Au (111) in contact with ZrN (001); ML-r2SCAN+rVV10 (remark: this method failed a lab check); work of separation: 2.45 J/m²
Ca5Mn3Ni2Sn5 (P4/nmm); ML-r²SCAN; direction-averaged coefficient of linear thermal expansion (CLTE) at 300 K: 15.5 ppm/°C